Estimates for ideal, clean interfaces

bcc Na (111)/antiperovskite Ti3InN (110) interface
functional: surrogate r²SCAN+rVV10
ideal work of separation (W_sep): 1.22 J/m²

P63/mmc PtSn(10-10) on Fd-3m Ge(110)
functional: surrogate r²SCAN+rVV10
remark: this method failed a lab check: work of separation
ideal work of separation (W_sep): 2.06 J/m²

Fm-3m PtIn2(111) on P63/mmc SrAgP(0001)
functional: surrogate r²SCAN+rVV10
remark: this method failed a lab check: work of separation
ideal work of separation (W_sep): 1.23 J/m²

Pbam Pb3O4(110) on P21/m V2O5(001)
functional: surrogate r²SCAN+rVV10
ideal work of separation (W_sep): 0.37 J/m²

cubic HfPdSn (100)/cubic RbCaF3 (100) interface
functional: surrogate r²SCAN+rVV10
ideal work of separation (W_sep): 0.94 J/m²

orthorhombic TaNi3 (001)/rhombohedral NaNO3 (0001) interface
functional: surrogate r²SCAN+rVV10
remark: this method failed a lab check: work of separation
ideal work of separation (W_sep): 1.56 J/m²

rhombohedral Ni3C (01-12)/tetragonal WSi2 (110) interface
functional: surrogate r²SCAN+rVV10
ideal work of separation (W_sep): 4.45 J/m²

β-Mg2Si (110)/tetragonal Cu2HgGeS4 (110) interface
functional: surrogate r²SCAN+rVV10
ideal work of separation (W_sep): 1.44 J/m²

P4/nmm ZrSiS(001) on I4/m Ti5Se4(110)
functional: surrogate r²SCAN+rVV10
ideal work of separation (W_sep): 0.79 J/m²

cubic CaF2 (110)/P-AuBr (001) interface
functional: surrogate r²SCAN+rVV10
ideal work of separation (W_sep): 0.2 J/m²

cubic YPd3 (100)/cubic ZnSe (100) interface
functional: surrogate r²SCAN+rVV10
remark: this method failed a lab check: work of separation
ideal work of separation (W_sep): 1.66 J/m²

Al(001) on Ca-ended CaZrO3(010) (orthorhombic perovskite structure)
functional: surrogate r²SCAN+rVV10
remark: this method failed a lab check: a work of adhesion's change between two substrates
separation work: 1.23 J/m²

hexagonal Co (10-10)/cubic LaRu2 (111) interface
functional: surrogate r²SCAN+rVV10
ideal work of separation (W_sep): 2.99 J/m²

half-Heusler TmNiSb (100)/PbFCl-type BaHBr (001) interface
functional: surrogate r²SCAN+rVV10
ideal work of separation (W_sep): 0.88 J/m²

cubic TaN (100)/tetragonal NiF2 (100) interface
functional: surrogate r²SCAN+rVV10
remark: this method failed a lab check: work of separation
ideal work of separation (W_sep): 1.4 J/m²

hexagonal Nb2GaC (10-10)/cubic Yb (110) interface
functional: surrogate r²SCAN+rVV10
ideal work of separation (W_sep): 1.77 J/m²

Be(0001) on Pt-ended PtCoO2(0001) (delafossite structure)
functional: surrogate r²SCAN+rVV10
remark: this method has passed no lab check, and failed one on pairs that react
separation work: 6.18 J/m²

orthorhombic La3TaO7 (001)/cubic BaF2 (111) interface
functional: surrogate r²SCAN+rVV10
ideal work of separation (W_sep): 0.91 J/m²

Pbcn FeAl3Si2(001) on Im-3m Nb(110)
functional: surrogate r²SCAN+rVV10
ideal work of separation (W_sep): 3.96 J/m²

R32 Ni3Se2(01-12) on Fm-3m YSb(100)
functional: surrogate r²SCAN+rVV10
ideal work of separation (W_sep): 0.58 J/m²

B2 TbMg (110)/cubic RbCl (110) interface
functional: surrogate r²SCAN+rVV10
remark: this method failed a lab check: work of separation
ideal work of separation (W_sep): 0.47 J/m²

R-3 La4Ti3O12(01-12) on R-3 NaBiO3(0001)
functional: surrogate r²SCAN+rVV10
ideal work of separation (W_sep): 1.28 J/m²

orthorhombic CaTi2O4 (010)/tetragonal MoSi2 (001) interface
functional: surrogate r²SCAN+rVV10
ideal work of separation (W_sep): 2.44 J/m²

NaTl-type LiGa (110)/orthorhombic RbO (011) interface
functional: surrogate r²SCAN+rVV10
remark: this method failed a lab check: work of separation
ideal work of separation (W_sep): 0.52 J/m²

bcc Mo (110)/tetragonal SnO2 (100) interface
functional: surrogate r²SCAN+rVV10
remark: this method failed a lab check: work of separation
ideal work of separation (W_sep): 3.44 J/m²

γ-AgI (100)/rock-salt LiF (100) interface
functional: surrogate r²SCAN+rVV10
ideal work of separation (W_sep): 0.21 J/m²

cubic Ir (110)/cubic MgPd (110) interface
functional: surrogate r²SCAN+rVV10
ideal work of separation (W_sep): 3.77 J/m²

P-62m Pd2Ge(10-10) on P63/mmc InSe(0001)
functional: surrogate r²SCAN+rVV10
remark: this method failed a lab check: work of separation
ideal work of separation (W_sep): 0.78 J/m²

fcc Rh (100)/chalcopyrite AgGaTe2 (110) interface
functional: surrogate r²SCAN+rVV10
remark: this method failed a lab check: work of separation
ideal work of separation (W_sep): 2.68 J/m²

cubic HfRu (100)/antifluorite K2Te (110) interface
functional: surrogate r²SCAN+rVV10
remark: this method failed a lab check: work of separation
ideal work of separation (W_sep): 1.17 J/m²

Pnnm NiSb2(101) on Pmmn Ag3Sn(001)
functional: surrogate r²SCAN+rVV10
ideal work of separation (W_sep): 1.25 J/m²

AlB2-type YSi2 (10-11)/tetragonal Zr5Te4 (100) interface
functional: surrogate r²SCAN+rVV10
ideal work of separation (W_sep): 1 J/m²